FeZnTe2 [P-4m2], at 300 K by ML-r2SCAN+rVV10 -> lattice thermal conductivity κ_pure of isotopically pure material 12.3 W m-1 K-1
tetragonal Na₃LiSe₂ [P4̄m2, no. 115], Liᵢ diffusion, ion charge: 1, path: the easiest by ML-HSE06 on a learned potential's paths -> diffusion energy barrier 0.40 eV
tetragonal MgHgCd₂Se₄ [I4̄2m, no. 121], fluorine substituting for selenium (FSe) by ML-HSE (remark: further charges may be stable) -> transition level ε(0/+) measured from the VBM 1.51 eV
BeSn17Ge17B2C36 [P3m1] by ML-r²SCAN -> ion-clamped dielectric constant (r²SCAN) 8.3
Ti₂₂.₈Si₁₄O₄₂.₃N₂₀.₉ glass by ML-r²SCAN (remark: a learned potential made the glass) -> form. energy -2.25 eV/atom
rhombohedral CsRbAu₂ [R3̄m, no. 166], temperature: 300 by ML-r²SCAN -> directionally averaged lattice thermal conductivity κ_l at 300 K for a monoisotopic composition (Peierls–Boltzmann equation, r2SCAN) 0.42 W m-1 K-1
rhombohedral HfMg₃ZrZn₃ [R3̄m, no. 166] by ML-r²SCAN -> bulk elastic modulus 78 GPa
BaCa2Sb2 [P-3m1] by ML-r²SCAN -> bulk elastic modulus 32.0 GPa